Estimates, from a fitted model

Table. ML-estimated fundamental gap [eV].
O3Si2: 5.6
Ir0.8736Tm0.0364Se2: 0.63
Cu3O23P2Sr6Te3: 2.8
C0.97In0.03: 2.4
NaGa0.98Al0.02Ge3Se8: 2.4
CdGa2Mg4Te8: 1.9
La2MgPd0.3Pt0.7O6: 2.0
HgS4SeZn4: 2.3
Bi2TlS4Cl: 1.3
Dy2Ge3K2O10: 4.8
Br2CeO9PdSr: 2.1
GaO6RbSe2: 5.0
Li4PbSe3 [P4/ncc]: 1.8
LiErSe2: 2.8
H10Lu12MgO24: 5.6
Bi0.2Sb1.8SeS2: 1.2
InH5CI2.84Br0.16N2: 2.1
Ba2PtCu1.8B0.2Te5: 0.58
SnSe0.81Te1.19: 0.54
CsDyZn0.9Hg0.1S3: 3.2
I3O9Sb: 3.4
EuSi0.2HgGe0.8S4: 2.4
CsSn0.3Ge0.7Br3: 2.2
Bi0.96P0.04MnO3: 1.0
CsBi: 0.21
Na2SrSnO4: 4.0
LiScTe2: 1.2
Tl2TeI5.7Br0.3: 1.5
Ca0.8Cd0.2NO2Ta: 2.5
CsBS2: 3.8
Br4CsGa [Pnma]: 4.6
La2NaNbO6: 4.0